{"formula": "LaP5", "sg": "P2_1/m", "case": "(10-2) surface plane, from the bulk band edges", "xc": "ML-HSE", "ionization energy [eV]": 4.86}
{"formula": "Ag2Mn(SO4)2·2H2O", "sg": "P-1", "case": "(010) surface plane, from the bulk band edges", "xc": "ML-r²SCAN+U", "ionization energy [eV]": 6.35}